At the ML-r2SCAN+rVV10 with HSE06 band edges level, the Te3SeO8 (001)/K3Sb (0001) heterointerface shows a conduction band step from the substrate to the film of 0.05 eV. At the ML-r2SCAN+rVV10 with HSE06 band edges level, F-43m InP(111)B on R3c BaB2O4(11-20) shows a conduction band step from the substrate to the film of -2.17 eV. At the ML-r2SCAN+rVV10 with HSE06 band edges level, the cubic CdS (110)/CdSnAs2 (100) heterointerface shows a conduction band step from the substrate to the film of 0.61 eV. At the ML-r2SCAN+rVV10 with HSE06 band edges level, P63mc AlN(0001)B on I4/mmm Ba2HfS4(110) shows a conduction band step from the substrate to the film of 3.01 eV. At the ML-r2SCAN+rVV10 with HSE06 band edges level, the BaB2Se6 (001)/BeO (10-10) heterointerface shows a conduction band step from the substrate to the film of -4.60 eV. At the ML-r2SCAN+rVV10 with HSE06 band edges level, the Al5C3N (0001)/MoO3 (100) heterointerface shows a conduction band step from the substrate to the film of 1.67 eV. At the ML-r2SCAN+rVV10 with HSE06 band edges level, the Pr2O2Se (0001)/MgAl2O4 (110) heterointerface, coincidence cell 2 (remark: 4f levels left out) shows a conduction band step from the substrate to the film of -1.92 eV. According to ML-r2SCAN+rVV10 with HSE06 band edges, I-42d AgGaS2(101) on I41/amd TiO2(101) has a conduction band step from the substrate to the film of 1.16 eV. According to ML-r2SCAN+rVV10 with HSE06 band edges, C2/m As2Te3(001) on Pnnm FeAs2(101) has a conduction band step from the substrate to the film of -0.48 eV. According to ML-r2SCAN+rVV10 with HSE06 band edges, Fm-3m CsF(100) on Pnma GeS(100) has a conduction band step from the substrate to the film of 3.32 eV. At the ML-r2SCAN+rVV10 with HSE06 band edges level, the RuSb2 (110)/cubic C (111) heterointerface shows a conduction band step from the substrate to the film of -4.04 eV. According to ML-r2SCAN+rVV10 with HSE06 band edges, the ferroelectric orthorhombic HfO2 (110)/AlInN2 (010) [wurtzite (10-10)] heterointerface, coincidence cell 2 has a conduction band step from the substrate to the film of 2.03 eV.